crystal  symmetry  theory  estimated energy band gap [eV]
Y8Lu23TiO48  P2  ML-HSE06  2.8
Mg4Sc4As2S7  Cmc21  ML-HSE06  1.1
Cs2TlMnBr6  Fm-3m  ML-HSE06  0.0
Ca8N5Br  I-4  ML-HSE06  2.8
Sc2ZnGe2Se8  P-1  ML-HSE06+D3  1.8
Ca3Mg2As2S2  R3m  ML-HSE06  2.0
Y2Sc3S4  P-3m1  ML-HSE06  0.0
BiLu3O6  C2  ML-HSEsol  3.7
SrAlGe5O2N7  P1  ML-HSE06  4.1
In3Tl2Br7  I4/mmm  ML-HSE06  2.5
Nb23Ge2As23  P3m1  ML-HSE06  0.0
La2SnSe5  P21/c  ML-HSE06  1.6
Ra4Hf3O10  I4/mmm  ML-HSE06  5.2
K4Rb2Au3F15  P4/mmm  ML-HSE06  4.2
La(OH)2I  P4_122  ML-HSE06  4.6
C2AsBr9  R-3m  ML-HSE06  3.0